formula	symmetry	method	predicted E_g [eV]
RePt12Cu3	P4/mmm	ML-r2SCAN meta-GGA	0.0